Ge11Bi5Sb12 (Cmmm) by ML-r2SCAN+rVV10 -> intraband plasma frequency 4.0 eV
InSb/Al₀.₃₇₅Ga₀.₆₂₅As₀.₇₅Sb₀.₂₅ heterojunction, (001) orientation, at the in-plane lattice constant of GaAs by ML-HSE06+SOC (remark: this method failed a lab check) -> ΔEv (InSb relative to Al₀.₃₇₅Ga₀.₆₂₅As₀.₇₅Sb₀.₂₅) 1.2 eV